compound & theory & remark & barrier height Φ$_{Bn}$ [eV] \\
\hline
P21/m MoTe2(001) on P63/mmc WSe2(0001) & ML-r2SCAN+rVV10 with HSE06 band edges & this method failed a lab check & 0.98 \\
Ti(0001) [P6$_{3}$/mmc] contact on Cu$_{2}$O(110) [Pn$\bar{3}$m] & ML-r2SCAN+rVV10 with HSE06 band edges & this method failed a lab check & 0.67 \\
VNi$_{3}$(101) [I4/mmm] contact on BeO$_{2}$H$_{2}$(011) [P2$_{1}$2$_{1}$2$_{1}$] & ML-r2SCAN+rVV10 with HSE06 band edges & this method failed a lab check & 2.13 \\
Fm-3m Cu(100) on Pm-3m ScF3(110), fit 3 & ML-r2SCAN+rVV10 with HSE06 band edges & this method failed a lab check & 1.91 \\
ErAs(100) [Fm$\bar{3}$m] contact on GaSb(100) [F$\bar{4}$3m] & ML-r2SCAN+rVV10 with HSE06 band edges & this method failed a lab check; 4f levels left out & 0.85 \\
Fm-3m Ir2P(110) on Cmcm SnSe(111) & ML-r2SCAN+rVV10 with HSE06 band edges & this method failed a lab check & 0.27 \\
P42/mnm RuO2(110) on Imm2 SrSi6N8(100) & ML-r2SCAN+rVV10 with HSE06 band edges & this method failed a lab check & 2.94 \\
Hf$_{3}$AlN(001) [Cmcm] contact on BiNbO$_{4}$(100) [Pnna] & ML-r2SCAN+rVV10 with HSE06 band edges & this method failed a lab check & 0.67 \\
Pnma Ir2Si(100) on Fd-3m Gd2Sn2O7(110) & ML-r2SCAN+rVV10 with HSE06 band edges & this method failed a lab check; 4f levels left out & 1.44 \\
P63/mcm Ti5Si3(10-10) on F-43m GaP(110) & ML-r2SCAN+rVV10 with HSE06 band edges & this method failed a lab check & 1.22 \\
W$_{5}$Si$_{3}$(100) [I4/mcm] contact on InGaSb$_{2}$(001) [P$\bar{4}$m2] [zincblende (100)] & ML-r2SCAN+rVV10 with HSE06 band edges & this method failed a lab check & 0.11 \\
PtTe(0001) [R$\bar{3}$m] contact on K$_{2}$S$_{3}$(100) [Cmc2$_{1}$] & ML-r2SCAN+rVV10 with HSE06 band edges & this method failed a lab check & 1.29 \\
CuAl$_{2}$(110) [I4/mcm] contact on Hf$_{2}$N$_{2}$S(0001) [P$\bar{3}$m1] & ML-r2SCAN+rVV10 with HSE06 band edges & this method failed a lab check & -0.10 \\
Ru$_{5}$Si$_{3}$(110) [Pbam] contact on CaZrO$_{3}$(110) [Pm$\bar{3}$m] & ML-r2SCAN+rVV10 with HSE06 band edges & this method failed a lab check & 1.64 \\
C2/m Nb2Se(001) on P4/nmm PrOBr(001) & ML-r2SCAN+rVV10 with HSE06 band edges & this method failed a lab check; 4f levels left out & 1.22 \\
ZrSi$_{2}$(010) [Cmcm] contact on KI(100) [Fm$\bar{3}$m] & ML-r2SCAN+rVV10 with HSE06 band edges & this method failed a lab check & 0.92 \\
Sn(110) [I4$_{1}$/amd] contact on GeO$_{2}$(100) [P4$_{2}$/mnm], coincidence cell 3 & ML-r2SCAN+rVV10 with HSE06 band edges & this method failed a lab check & -0.01 \\
LaPd$_{3}$(111) [Pm$\bar{3}$m] contact on ZnS(110) [F$\bar{4}$3m] & ML-r2SCAN+rVV10 with HSE06 band edges & this method failed a lab check & 1.48 \\
TiSi$_{2}$(111) [Fddd] contact on PbSe(110) [Fm$\bar{3}$m] & ML-r2SCAN+rVV10 with HSE06 band edges & this method failed a lab check & -0.25 \\
Fm-3m Pt(100) on I-42d NaInS2(110) & ML-r2SCAN+rVV10 with HSE06 band edges & this method failed a lab check & 0.71 \\
Co$_{2}$MnAl(100) [Fm$\bar{3}$m] contact on CuGaS$_{2}$(103) [I$\bar{4}$2d], coincidence cell 2 & ML-r2SCAN+rVV10 with HSE06 band edges & this method failed a lab check & 1.27 \\
TiN(100) [Fm$\bar{3}$m] contact on CaCO$_{3}$(10$\bar{1}$4) [R$\bar{3}$c] & ML-r2SCAN+rVV10 with HSE06 band edges & this method failed a lab check & 2.22 \\
NiTe$_{2}$(0001) [P$\bar{3}$m1] contact on ThO$_{2}$(110) [Fm$\bar{3}$m] & ML-r2SCAN+rVV10 with HSE06 band edges & this method failed a lab check & 4.54 \\
TmAu(110) [Pm$\bar{3}$m] contact on Pb$_{2}$O$_{3}$(10$\bar{2}$) [P2$_{1}$/c] & ML-r2SCAN+rVV10 with HSE06 band edges & this method failed a lab check; 4f levels left out & 0.26 \\